Throughout this document, values are a machine-learned model's estimates of what the named functional would produce, not calculations or measurements. Some random noise has been added.

We report the ML-predicted r2SCAN segregation energy (final minus initial energy as the dopant leaves the semiconductor interior for the best interface site) for an interface between MoIr3 and SiGe(001) containing a single Sc interstitial (remark: an idealized interface) as about -3.5 eV.
For a single Zr interstitial at the interface that Si(110) forms with Zr5Ge3 (remark: an idealized interface), the dopant segregation energy expected from ML-predicted r2SCAN is -2.8 eV.
We report the ML-predicted r2SCAN segregation energy (final minus initial energy as the dopant leaves the semiconductor interior for the best interface site) for Zn at a site normally held by Ge at the La5Si3/Ge(001) interface (remark: an idealized interface) as -1.73 eV.
The ML-predicted r2SCAN functional places the segregation energy (minimum dopant energy over interface sites minus its energy within the semiconductor) for an interface between YGe (CrB type) and Si(111) containing an interstitial O atom (remark: an idealized interface) at about -1.99 eV.
For IrGe on Ge(110) with C on a host lattice site at the interface (remark: an idealized interface), the segregation energy (minimum dopant energy over interface sites minus its energy within the semiconductor) at the ML-predicted r2SCAN level of theory is -0.6 eV.
For Se substituting for Ge placed at the Er3Si5-on-Ge(110) interface (remark: an idealized interface), ML-predicted r2SCAN gives the bulk-to-interface segregation energy as -3.8 eV.
In ML-predicted r2SCAN, the segregation energy (negative when the best interface site is more stable than a site inside the semiconductor) associated with an interstitial Au atom in the interfacial region of Mo3Si/Si(110) (remark: an idealized interface) is -2.47 eV.
The ML-predicted r2SCAN prediction for the segregation energy (final minus initial energy as the dopant leaves the semiconductor interior for the best interface site) of a single Cl interstitial at the interface between V and Si(110) (remark: an idealized interface) is about -3.7 eV.
Next is the Mo2B (relaxed from COD 1511240)/Ge(111) interface with interstitial W (remark: an idealized interface), where ML-predicted r2SCAN puts the minimum segregation energy (interface minus semiconductor interior, at the most favourable site) at -3.35 eV.
For the best-site segregation energy for C49-TiSi2 (C49) on Ge(001) with the Sb_Ge substitutional defect at the interface (remark: an idealized interface), the ML-predicted r2SCAN value is -1.4 eV.
Result for the Ca5Ge3/Si(110) heterointerface hosting an extra C atom between lattice sites (remark: an idealized interface), ML-predicted r2SCAN level, energy of segregation (dopant at the optimal interface site minus dopant in the semiconductor): -1.9 eV.
In this work, the segregation energy per atom (most stable interface position minus a position inside the semiconductor) for the Ti interstitial at the interface between NbGe2 and Ge(110) (remark: an idealized interface) at the ML-predicted r2SCAN level is -2.8 eV.
Here the segregation energy (final minus initial energy as the dopant leaves the semiconductor interior for the best interface site) for S on the Si sublattice at the interface of Si(001) with an overlayer of ZrGe (remark: an idealized interface) is given by ML-predicted r2SCAN as -2.6 eV.
Within ML-predicted r2SCAN, the segregation energy (minimum dopant energy over interface sites minus its energy within the semiconductor) for Mg on a host lattice site at the NbAu2/Si(111) interface (remark: an idealized interface) comes to about -2.93 eV.
In this work, the minimum segregation energy (interface minus semiconductor interior, at the most favourable site) for P on the Ge sublattice located at the Ge(110)/Er3Si5 boundary (remark: an idealized interface) at the ML-predicted r2SCAN level is about -1.7 eV.
Within ML-predicted r2SCAN, the dopant segregation energy for an interface between CuAl and Si(111) containing substitutional Al on the Si site (remark: an idealized interface) comes to -1.2 eV.
Property: interface segregation energy (lowest-energy interface site minus semiconductor bulk site); system: In on the Si sublattice at the boundary between SiGe(001) and a film of Ta2Si (remark: an idealized interface); ML-predicted r2SCAN value: about 0.01 eV.
